Values estimated by a neural network for real and hypothetical materials:

Calculations on SrMg₂AuSn (I4mm) with ML-r2SCAN yield a predicted band gap with spin-orbit coupling of 0.00 eV.